Machine-learning estimates, not calculations

hexagonal Hf(0001) on a hexagonal BaTiSi3O9(0001) substrate
functional: ML-estimated r²SCAN+rVV10
remark: this method failed a lab check: work of separation
W_sep: 2.73 J/m²